ML estimates for real and hypothetical materials

Calculations on the Sr–Ir antisite pair in rhombohedral IrSrF6 [R-3] (charge: 0) with ML-DFT (r2SCAN) yield an antisite pair formation energy (nearby sites) of 3.49 eV.

Calculations on the Cu–S antisite pair in monoclinic Cu4SO4Te [P21/c] (charge: 0) with ML-DFT (r2SCAN) yield an antisite pair formation energy (nearby sites) of 2.53 eV.

Calculations on the Pb–Li antisite pair in tetragonal Pb15Cu4Li6Ba5 [P4/m] (charge: 0) with ML-DFT (r2SCAN) yield an antisite pair formation energy (nearby sites) of 0.80 eV.

Calculations on the Mg–Sr antisite pair in monoclinic Sn10Mg2Sr11 [C2/m] (charge: 0) with ML-DFT (r2SCAN) yield an antisite pair formation energy (nearby sites) of 0.99 eV.

With ML-DFT (r2SCAN), we obtain for the Pd–Sb antisite pair in orthorhombic MnNiSb2Ir2Pd2 [Pmn21] (charge: 0) an antisite pair formation energy (nearby sites) of 1.67 eV.

With ML-r2SCAN+rVV10, we obtain for the Mn–Si antisite pair in trigonal MnSiTe3 [P-31m] (charge: 0) an antisite pair formation energy (nearby sites) of 1.56 eV.

Calculations on the Pd–As antisite pair in orthorhombic PdSrAs2 [Cmcm] (charge: 0) with ML-DFT (r2SCAN) yield an antisite pair formation energy (nearby sites) of 1.11 eV.

Calculations on the Ni–In antisite pair in orthorhombic InNi2Y [Pmma] (charge: 0) with ML-DFT (r2SCAN) yield an antisite pair formation energy (nearby sites) of 1.51 eV.

Calculations on Ba and Sr on each other's sites in BaSrCu2S3 [I4mm] (charge: 0) with ML-DFT (r2SCAN) yield an antisite pair formation energy (nearby sites) of 0.04 eV.

With ML-DFT (r2SCAN), we obtain for Lu and Sc on each other's sites in ScLuB3 [Cmcm] (charge: 0) an antisite pair formation energy (nearby sites) of 0.23 eV.

With ML-r2SCAN+U, we obtain for the P–Ag antisite pair in triclinic AgLi2P4O12 [P-1] (charge: 0) an antisite pair formation energy (nearby sites) of 4.35 eV.

With ML-DFT (r2SCAN), we obtain for the Pt–V antisite pair in orthorhombic PtV [Pmma] (charge: 0) an antisite pair formation energy (nearby sites) of 1.75 eV.

With ML-DFT (r2SCAN), we obtain for C and U on each other's sites in U3NbC4 [P2/c] (charge: 0) an antisite pair formation energy (nearby sites) of 9.50 eV.

Calculations on the Ag–Cd antisite pair in tetragonal AlCd2AgTe4 [I-42m] (charge: 0) with ML-r2SCAN+rVV10 yield an antisite pair formation energy (nearby sites) of 0.24 eV.

Calculations on the Cu–Rh antisite pair in tetragonal CuRh6V [P4/mmm] (charge: 0) with ML-DFT (r2SCAN) yield an antisite pair formation energy (nearby sites) of -0.09 eV.

Calculations on the Cu–Rh antisite pair in orthorhombic CuRhNi6 [Fmmm] (charge: 0) with ML-DFT (r2SCAN) yield an antisite pair formation energy (nearby sites) of -0.25 eV.

With ML-DFT (r2SCAN), we obtain for Pt and Y on each other's sites in Y3Pt4Ga7 [C2/m] (charge: 0) an antisite pair formation energy (nearby sites) of 2.78 eV.

With ML-DFT (r2SCAN), we obtain for the Mo–Si antisite pair in tetragonal molybdenum disilicide [I4/mmm] (charge: 0) an antisite pair formation energy (nearby sites) of 6.07 eV.

Calculations on the As–Te antisite pair in rhombohedral As2Te2S [R-3m] (charge: 0) with ML-r2SCAN+rVV10 yield an antisite pair formation energy (nearby sites) of 0.65 eV.

With ML-DFT (r2SCAN), we obtain for the Ag–Nb antisite pair in tetragonal NbCu2AgSe4 [P-42m] (charge: 0) an antisite pair formation energy (nearby sites) of 3.14 eV.

Calculations on the Zr–Na antisite pair in monoclinic Zr2NaN3 [Pm] (charge: 0) with ML-DFT (r2SCAN) yield an antisite pair formation energy (nearby sites) of 1.37 eV.

Calculations on the Hf–Ta antisite pair in tetragonal HfTaN2 [P4/mmm] (charge: 0) with ML-DFT (r2SCAN) yield an antisite pair formation energy (nearby sites) of -0.44 eV.

With ML-DFT (r2SCAN), we obtain for the Nb–C antisite pair in cubic C7NbN8 [Fm-3m] (charge: 0) an antisite pair formation energy (nearby sites) of 4.42 eV.

With ML-DFT (r2SCAN), we obtain for Hf and Sc on each other's sites in Sc12Mg3Hf [P4/mmm] (charge: 0) an antisite pair formation energy (nearby sites) of -0.03 eV.